Surrogate-model predictions

[ML-HSE06] zinc-blende InP, 1NN complex of O on the P sublattice with As at a site normally held by In: binding energy of the complex formed via As_In(0) + O_P(0) → As_In–O_P(0) = 1.18 eV
[ML-HSE06] diamond cubic Si, one C atom in an interstitial position immediately neighbouring a single Si vacancy: energy lowering upon pairing, v_Si(-1) + C_i(0) → v_Si–C_i(-1) = 3 eV